Approximate values from a learned model for real and hypothetical materials.

## ScInBa2Se5 (space group #36)
ML-r2SCAN+rVV10 shifted to the HSE06 gap results
refractive index at 589 nm: 2.77

## AgCoO2 (space group P63/mmc)
ML-r2SCAN+U shifted to the HSE06 gap results
refractive index at 589 nm: 2.87

## Ga31InO48 (space group #1)
ML-r2SCAN shifted to the HSE06 gap results
refractive index at 589 nm: 1.94

## BeSr2Sb2 (space group #36)
ML-r2SCAN+rVV10 shifted to the HSE06 gap results
refractive index at 589 nm: 3.85

## Ag2Tl2Zr2Br3Cl9 (space group #8)
ML-r2SCAN+rVV10 shifted to the HSE06 gap results
refractive index at 589 nm: 2.05

## C24H44Cu2O10 (space group P-1)
ML-r2SCAN+rVV10 shifted to the HSE06 gap results
refractive index at 589 nm: 1.63

## C6H13BO5 (space group #4)
ML-r2SCAN+rVV10 shifted to the HSE06 gap results
refractive index at 589 nm: 1.56

## MoMgS4 (space group #109)
ML-r2SCAN+U shifted to the HSE06 gap results
refractive index at 589 nm: 3.62

## Cd2Cs2Te2S (space group #12)
ML-r2SCAN+rVV10 shifted to the HSE06 gap results
refractive index at 589 nm: 2.51

## Sn5Ca3Sr2Se10 (space group #11)
ML-r2SCAN+rVV10 shifted to the HSE06 gap results
refractive index at 589 nm: 3.87

## SrSi4O9 (space group #150)
ML-r2SCAN shifted to the HSE06 gap results
refractive index at 589 nm: 1.66

## Sb2GaS4Br (space group #12)
ML-r2SCAN shifted to the HSE06 gap with spin–orbit coupling results
refractive index at 589 nm: 3.56

## WFeSr3O7 (space group #107)
ML-r2SCAN+U shifted to the HSE06 gap results
refractive index at 589 nm: 2.21

## CdTe (space group #216)
ML-r2SCAN+rVV10 shifted to the HSE06 gap results
refractive index at 589 nm: 2.99

## RaFr2As2O6 (space group #166)
ML-r2SCAN shifted to the HSE06 gap results
refractive index at 589 nm: 1.80

## AuCs2Br5 (space group #4)
ML-r2SCAN+rVV10 shifted to the HSE06 gap results
refractive index at 589 nm: 2.22